Ca4SiN2 (Cmcm)
functional: ML-r²SCAN
ε2 at 0.75 eV excluding the intraband (Drude) term: 4.34

Sc5IrCu4 (P4/mmm)
functional: ML-r²SCAN
ε2 at 0.75 eV excluding the intraband (Drude) term: 31.0

BaAu4Si2 (C2/m)
functional: ML-r²SCAN+rVV10
ε2 at 0.75 eV excluding the intraband (Drude) term: 22.4

Ni2H5 (C2/m)
functional: ML-r²SCAN+U
ε2 at 0.75 eV excluding the intraband (Drude) term: 10.0

Y6Ag5Zn (Cmmm)
functional: ML-r²SCAN
ε2 at 0.75 eV excluding the intraband (Drude) term: 45.2

Nb3Co2Zn (P4/mmm)
functional: ML-r²SCAN
ε2 at 0.75 eV excluding the intraband (Drude) term: 46.9

Zr3Ag2Ge4 (C2/m)
functional: ML-r²SCAN
ε2 at 0.75 eV excluding the intraband (Drude) term: 40.0

Mg4Ni7Ge6 (Im-3m)
functional: ML-r²SCAN
ε2 at 0.75 eV excluding the intraband (Drude) term: 42.8

Ti6Nb11ZnSn6 (C2/m)
functional: ML-r²SCAN
ε2 at 0.75 eV excluding the intraband (Drude) term: 54

Y2PtSb2 (R3m)
functional: ML-r²SCAN
ε2 at 0.75 eV excluding the intraband (Drude) term: 5.8

La8Pt5Au (I-4)
functional: ML-r²SCAN
ε2 at 0.75 eV excluding the intraband (Drude) term: 49.8

SrAu5In7 (Imm2)
functional: ML-r²SCAN
ε2 at 0.75 eV excluding the intraband (Drude) term: 89

Ba2SrCr2Ga4Cu6 (Fddd)
functional: ML-r²SCAN
ε2 at 0.75 eV excluding the intraband (Drude) term: 38.2

Ba2CuAs3 (Fmmm)
functional: ML-r²SCAN+rVV10
ε2 at 0.75 eV excluding the intraband (Drude) term: 12.0

Au2P2Se6 (Pmma)
functional: ML-r²SCAN
ε2 at 0.75 eV excluding the intraband (Drude) term: 4.95

Y2PtGe (P21/m)
functional: ML-r²SCAN
ε2 at 0.75 eV excluding the intraband (Drude) term: 29.5

Lu4MgRu12 (I-4)
functional: ML-r²SCAN
ε2 at 0.75 eV excluding the intraband (Drude) term: 78

La2Ni4Ga3Ge (P-4m2)
functional: ML-r²SCAN
ε2 at 0.75 eV excluding the intraband (Drude) term: 52

NbPt3Al2 (P4/mmm)
functional: ML-r²SCAN
ε2 at 0.75 eV excluding the intraband (Drude) term: 38.3

La2ScGaN (P4/mmm)
functional: ML-r²SCAN
ε2 at 0.75 eV excluding the intraband (Drude) term: 16.3

CaCuRh (Cmcm)
functional: ML-r²SCAN
ε2 at 0.75 eV excluding the intraband (Drude) term: 35.0

Ti2TaAg3 (P4/mmm)
functional: ML-r²SCAN
ε2 at 0.75 eV excluding the intraband (Drude) term: 46.7

Dy7YFe8P8 (Pmc2_1)
functional: ML-r²SCAN
ε2 at 0.75 eV excluding the intraband (Drude) term: 29.3

Zr4GaSi7 (Imm2)
functional: ML-r²SCAN
ε2 at 0.75 eV excluding the intraband (Drude) term: 34.8

Mg3Zr5Cu2Rh10 (Pmn2_1)
functional: ML-r²SCAN
ε2 at 0.75 eV excluding the intraband (Drude) term: 51.0

Sc9Ti3N11 (Cm)
functional: ML-r²SCAN
ε2 at 0.75 eV excluding the intraband (Drude) term: 18.0

PtCuZnIn (F-43m)
functional: ML-r²SCAN
ε2 at 0.75 eV excluding the intraband (Drude) term: 13.1

YOs2 (P6_3/mmc)
functional: ML-r²SCAN
ε2 at 0.75 eV excluding the intraband (Drude) term: 56

SrBaGe4 (P6/mmm)
functional: ML-r²SCAN
ε2 at 0.75 eV excluding the intraband (Drude) term: 27.1

Sc2Bi2Pd3Pt3Rh2 (Cmmm)
functional: ML-r²SCAN
ε2 at 0.75 eV excluding the intraband (Drude) term: 48.3

Sc3Te2S2 (C2/m)
functional: ML-r²SCAN
ε2 at 0.75 eV excluding the intraband (Drude) term: 4.88

Rh5Sr2Bi5 (C2/m)
functional: ML-r²SCAN+rVV10
ε2 at 0.75 eV excluding the intraband (Drude) term: 40.0